Formula  Theory  Remark  Interface separation energy [J/m^2]
hexagonal GaN (11-20)/trigonal La2O3 (0001) interface, fit 3  ML-r²SCAN+rVV10  this method failed a lab check  1.8
Pd (111)/trigonal Pr2O3 (0001) interface, fit 2  ML-r²SCAN+rVV10  this method failed a lab check  1.3
Fm-3m NiO(100) on Fm-3m Au(100)  ML-r²SCAN+rVV10  this method failed a lab check  1.3
HfSiS (001)/AgScO2 (0001) interface  ML-r²SCAN+rVV10  this method failed a lab check  1.1